## Y2MnFeO6 in P21/c, #14
ML-r2SCAN+U results
energy difference from the first conduction band to the next with the same spin: 0.12 eV

## F6H14Cl2MnN2O4 in P21, #4
ML-r2SCAN+rVV10 results
energy difference from the first conduction band to the next with the same spin: 0.15 eV

## NaKReBr6 in P-31c
ML-DFT-r2SCAN results
energy difference from the first conduction band to the next with the same spin: 0.00 eV

## Tb2Cu(SeO4)2(OH)4 in P21/c, #14
ML-DFT-r2SCAN results
energy difference from the first conduction band to the next with the same spin: 0.34 eV